Y<sub>4</sub>CdO<sub>2</sub>(011) surface (space group Cmcm, No. 63) by ML-DFT (PBEsol) => surface formation energy 1.17 J/m²
palladium(111) bonded to N-ended Ti<sub>3</sub>AlN(001) by ML-r2SCAN+rVV10 (remark: this method failed a lab check) => work of separation W<sub>sep</sub> 4.10 J/m²
a-SiO<sub>2</sub>/(Gd,Rb)O<sub>x</sub>/a-HfO<sub>2</sub> (Gd:Rb = 75:25 in the interlayer) by ML-r2SCAN meta-GGA (remark: a learned potential made the glass; this method failed a lab check; the HfO2 is largely crystalline) => gate threshold voltage shift -0.857 V
YAu/SiGe(100) Schottky contact by ML-r2SCAN with HSE06 band edges (remark: this method failed a lab check) => φ<sub>Bn</sub> 0.29 eV
a-Cr<sub>22</sub>S<sub>17</sub>Sb<sub>7</sub>Te<sub>54</sub> by ML-r2SCAN+D3 (remark: a learned potential made the glass) => predicted E<sub>g</sub> (without band tails) 1.16 eV
a-Si<sub>0.66</sub>Al<sub>0.25</sub>Na<sub>0.09</sub>O<sub>1.74</sub> by ML-r2SCAN with HSE06's shift (remark: a learned potential made the glass; this method failed a lab check) => predicted Tauc optical gap 6.70 eV
Sm<sub>3</sub>Re<sub>2</sub>O<sub>9</sub> (space group P-1, No. 2) by ML-r2SCAN meta-GGA => effective mass of electrons 3.8 m_0
Li<sub>7</sub>VN<sub>4</sub> (space group P-43m, No. 215) by ML-r2SCAN meta-GGA => predicted E<sub>g</sub> 2.79 eV
a-B<sub>0.68</sub>Al<sub>0.2</sub>Zn<sub>0.12</sub>O<sub>1.44</sub> by ML-r2SCAN+rVV10 (remark: a learned potential made the glass) => density 2.48 g/cm³
Fm-3m aluminum(100)/Fm-3m calcium oxide (100) by ML-r2SCAN+rVV10 with HSE06 band edges (remark: this method failed a lab check) => φ<sub>Bn</sub> 1.71 eV
Si<sub>3</sub>N<sub>4</sub> (space group P31c, No. 159), Ga<sub>Si</sub>, in the growth limit that most favours this defect by ML-r2SCAN with HSE06 band edges (remark: further charges may be stable) => defect formation energy at mid-gap 0.40 eV
CsP<sub>5</sub> (space group Pmc2<sub>1</sub>, No. 26) by ML-r2SCAN+rVV10 => hole effective mass 2.10 m_0